# Neural-network predictions for possibly hypothetical materials (not first-principles results)

Formula; Symmetry; Functional; Volume [Å3/atom]
Rb3SI; Pm-3m; ML-r2SCAN meta-GGA; 42.3